# Neural-network predictions for real and hypothetical materials

Zn5I2O12 (R3m), at 300 K
functional: ML-DFT-r2SCAN
lattice contribution to thermal conductivity in the isotopically pure limit: 2.9 W/m-K

SrBa<sub>3</sub>Ge<sub>2</sub> (Pmc2<sub>1</sub>), evaluated at temperature T = 300 K
functional: ML-DFT-r2SCAN
lattice contribution to thermal conductivity in the isotopically pure limit: 0.7 W/m-K